Machine-learning estimates, not calculations

Compound; System; Functional; Result
3C-SiC; S–vacancy pair moving on the Si sublattice, q=+2; surrogate HSE06 hybrid DFT; migration barrier 6.02 eV
monoclinic HfO2; Y_Hf-N_i complex; ML-estimated HSE06 hybrid DFT; E_bind (Y_Hf⁰ + N_i³⁺ ⇌ (Y_Hf–N_i)³⁺, > 0 is attractive) 0.71 eV
diamond-cubic Si; interstitial Zr (Zr_i) diffusion, q=0; ML-estimated HSE06 hybrid DFT; migration barrier 2.25 eV